However they are worded, all statements below give machine-learned estimates of the named method's results, not calculations or measurements. Some random noise has been added.

For the segregation energy (energy change on moving the dopant from inside the semiconductor to its most stable interface site) of Pd at an interstitial site at the plane of contact between YPt3 (relaxed from COD 1537937) and Ge(100) (remark: an idealized interface), ML-estimated r2SCAN meta-GGA yields -1.6 eV.
For a system consisting of one Nb atom in an interstitial position at the interface of Si(110) with an overlayer of Sb (arsenic type) (remark: an idealized interface), the ML-estimated r2SCAN meta-GGA segregation energy per dopant atom is -0.1 eV.
For reference, the ML-estimated HSE06 hybrid DFT binding energy of the complex for neutral defects (isolated defects minus complex) for a complex of a manganese atom occupying a germanium lattice site and an indium atom occupying a germanium lattice site in zinc-blende Si0.5Ge0.5 (compositionally ordered alloy) is about 0.62 eV.
Note that the ML-estimated r2SCAN meta-GGA segregation energy (final minus initial energy as the dopant leaves the semiconductor interior for the best interface site) for the Cr3Ge/SiGe(100) heterointerface hosting substitutional Al on the Si site (remark: an idealized interface) is about -1.0 eV.
If ML-estimated r2SCAN meta-GGA is used for Ga at a site normally held by Si at the interface between Ti5Si3 and SiGe(100) (remark: an idealized interface), the resulting dopant segregation energy (best interface site relative to the semiconductor interior, negative if the interface is preferred) is about -0.6 eV.
The short answer is that the ML-estimated r2SCAN meta-GGA interface segregation energy for an interface between Pb and Si(111) containing an interstitial N atom (remark: an idealized interface) is -0.6 eV.
For an interface holding 5.8 atoms of C per square nanometre between TiAl(101) and Pd-terminated PdCoO2(0001) (remark: not checked against measurements), the work of separation (relaxed, with the impurity staying on whichever surface gives the lower energy) expected from ML-estimated r2SCAN meta-GGA is 3.8 J/m².
The predicted work of separation (relaxed, with the impurity staying on whichever surface gives the lower energy) for Ti-terminated Ti5Si3(0001) coated with In(101), with 6.3 C atoms per square nanometre at the boundary (remark: this method has passed no lab check, and failed one on pairs that react), using ML-estimated r²SCAN+rVV10, is 1.71 J/m².
The ML-estimated HSE06 hybrid DFT data give the E_b for neutral defects (positive = bound) for the (Ru_{i}–Sc_{i}) defect complex in zinc-blende ZnS as about 2.48 eV.
